Estimated by a model fitted to DFT

Fd-3m C(111) on Fm-3m PbTe(100); surrogate r²SCAN+rVV10; work of separation: 2 J/m²
hexagonal GaN(11-20) covered by LaCu₂(10-11); surrogate r²SCAN+rVV10 (remark: this method failed a lab check: work of separation); work of separation: 1.77 J/m²
Sr₂SnS₄(100) covered by TbN(100); surrogate r²SCAN+rVV10; work of separation: 0.68 J/m²
Mg(10-10) covered by Nb₄N₅(100); surrogate r²SCAN+rVV10; work of separation: 1.86 J/m²
F-43m CdTe(111)B on Immm RbO(011); surrogate r²SCAN+rVV10; work of separation: 0.56 J/m²
I4/mmm In(110) on Pmmn Ag3Sn(001); surrogate r²SCAN+rVV10; work of separation: 1.18 J/m²
Ta(110) in contact with rhombohedral MoB2-type MoB₂(10−14); surrogate r²SCAN+rVV10 (remark: this method has passed no lab check, and failed one on pairs that react); work of separation: 5.45 J/m²
VIr₃(100) covered by PdAs₂(100); surrogate r²SCAN+rVV10; work of separation: 3.64 J/m²